crystal  symmetry  method  predicted band gap [eV]
Al5C4GeN5Sn3  C2/c  ML-HSE  2.21